{"formula": "bilayer CrFCl", "xc": "ML-r2SCAN+rVV10", "remark": "this method failed a lab check", "energy per unit area required to separate the layers [J/m^2]": 0.236}
{"formula": "YZrGa6", "sg": "P4/mmm", "case": "(110) surface plane", "xc": "ML-r²SCAN", "surface energy σ [J/m^2]": 1.06}